1. MgSe/Zn₀.₉₃₇₅Mg₀.₀₆₂₅S₀.₇₅Te₀.₂₅ heterojunction, pseudomorphic on ZnSe₀.₈₇₅Te₀.₁₂₅(001): ML-HSE06 + SOC (remark: this method failed a lab check) valence band offset ΔEv (positive if lower in the second layer) -1.03 eV
2. InₓGa₁₋ₓAs (x = 0.5625)/GaAs heterojunction, pseudomorphic on GaAs(110): ML-HSE06 + SOC (remark: this method failed a lab check) valence band offset ΔEv (positive if lower in the second layer) 0.27 eV
3. AlₓGa₁₋ₓAs (x = 0.5625)/ZnS₁₋ₓSeₓ (x = 0.9375) heterojunction, pseudomorphic on GaAs(110): ML-HSE06 + SOC (remark: this method failed a lab check) valence band offset ΔEv (positive if lower in the second layer) 0.75 eV
4. Zn0.375Cd0.625S0.4375Te0.5625/CdS0.25Te0.75 on CdTe(110): ML-HSE06 + SOC (remark: this method failed a lab check) valence band offset ΔEv (positive if lower in the second layer) 0.01 eV
5. Si/Si0.71875Ge0.15625Sn0.125 on Ge(001): ML-HSE06 + SOC (remark: this method failed a lab check) valence band offset ΔEv (positive if lower in the second layer) -0.18 eV
6. Al0.6875Ga0.3125P0.375Sb0.625/GaAs0.3125P0.6875 on InP(001): ML-HSE06 + SOC (remark: this method failed a lab check) valence band offset ΔEv (positive if lower in the second layer) 0.08 eV
7. InₓGa₁₋ₓSb (x = 0.3125)/AlₓGa₁₋ₓSb (x = 0.3125) heterojunction, pseudomorphic on InAs(001): ML-HSE06 + SOC (remark: this method failed a lab check) valence band offset ΔEv (positive if lower in the second layer) 0.25 eV
8. InₓGa₁₋ₓSb (x = 0.3125)/In₀.₈₇₅Ga₀.₁₂₅As₀.₈₇₅Sb₀.₁₂₅ heterojunction, pseudomorphic on GaSb(110): ML-HSE06 + SOC (remark: this method failed a lab check) valence band offset ΔEv (positive if lower in the second layer) 0.61 eV